# Predictions of a model fitted to DFT for known or invented materials (not simulated directly)

Calculations on Zn<sub>3</sub>In<sub>12</sub>Fe<sub>11</sub>Rh intermetallic (I-4, no. 82) with ML-r2SCAN meta-GGA yield a DOS at E<sub>F</sub> of 0.445 per eV per atom.
Calculations on SrAuNbS<sub>4</sub> (strontium gold niobium sulfide) (Imma, no. 74) with ML-r2SCAN+rVV10 yield a DOS at E<sub>F</sub> of 0.093 per eV per atom.